# Neural-network predictions for known or invented materials (not first-principles results)

ML-r2SCAN with HSE06 band edges run on triclinic Ca5 O11 Si3 in No. 1, Si self-interstitial, defect formation energy minimized over growth conditions (remark: further charges may be stable) finished: E_form (E_F at midgap) = 2.63 eV
an ML model of a dielectric-dependent hybrid+SOC run on KTaO3/Ba0.5Sr0.5HfO3 interface, pseudomorphic on KNbO3(001) (remark: this method failed a lab check) finished: conduction band offset of Ba0.5Sr0.5HfO3 with respect to KTaO3 = 2.05 eV
ML-r2SCAN meta-GGA run on SrGa2Si2O8 in P21/c finished: average electron effective mass = 0.47 m_0
ML-r2SCAN with HSE06 band edges run on Pt3Zn on ZnO(000-1) (remark: this method failed a lab check) finished: Schottky barrier Φ_n = 0.24 eV
ML-r2SCAN meta-GGA run on tetragonal Ca1 Nb1 O6 W1 in No. 131 finished: predicted bandgap energy = 0.00 eV
ML-HSE06, on the structure from r2SCAN+U run on Sr4Ti3Ni3Se9O9 in P1 finished: optical dielectric constant ε_∞ calculated with HSE06 = 6.61
ML-r2SCAN+rVV10 run on Ca(111)/YB2(10−11) (aluminium diboride structure) (remark: this method failed a lab check) finished: work of interfacial separation per unit area = 1.68 J/m2
ML-r2SCAN+rVV10 run on I4/mmm NbPd3(001) on P-4m2 InGaAs2(100) [zincblende (110)] (remark: this method failed a lab check) finished: interface separation energy = 2.64 J/m2